Estimates for ideal, clean interfaces

At the ML-estimated r2SCAN+rVV10 level, Mo(110) (Im-3m) covered by NbAs2(10-1) (C2/m) shows a work of separation of 3.1 J/m².

At the ML-estimated r2SCAN+rVV10 level, GeTe(111) (Fm-3m) covered by InTe(100) (Fm-3m) (remark: this method failed a lab check: work of separation) shows a work of separation of 0.49 J/m².

At the ML-estimated r2SCAN+rVV10 level, Co2B(110) (I4/mcm) covered by Mo3Si(100) (Pm-3n) shows a work of separation of 5.14 J/m².

At the ML-estimated r2SCAN+rVV10 level, Fd-3m C(100) on P-3m1 HfS2(0001) shows a work of separation of 1.37 J/m².

According to ML-estimated r2SCAN+rVV10, V5Si3(110) (I4/mcm) covered by LaMg3(110) (Fm-3m) has a work of separation of 2.58 J/m².

According to ML-estimated r2SCAN+rVV10, PbS(111) (Fm-3m) covered by CaAgAs(10-10) (P-62m) has a work of separation of 1.56 J/m².

At the ML-estimated r2SCAN+rVV10 level, Pm-3m YZn(111) on Pm-3m RuAl(110) shows a work of separation of 3.41 J/m².

According to ML-estimated r2SCAN+rVV10, ZrB2(10-11) (P6/mmm) covered by Mo2B(211) (I4/mcm) has a work of separation of 4.38 J/m².

According to ML-estimated r2SCAN+rVV10, Ce(111) on C(111) (diamond structure) (remark: this method failed its lab check) has a work of separation of 2.15 J/m².

At the ML-estimated r2SCAN+rVV10 level, R-3m RbDyO2(0001) on R-3 CrGeTe3(0001) shows a work of separation of 0.3 J/m².

At the ML-estimated r2SCAN+rVV10 level, Li2S(111) (Fm-3m) covered by Zr2N2S(0001) (P63/mmc) shows a work of separation of 0.36 J/m².

At the ML-estimated r2SCAN+rVV10 level, RbErO2(0001) (R-3m) covered by AgInSe2(101) (I-42d) shows a work of separation of 0.35 J/m².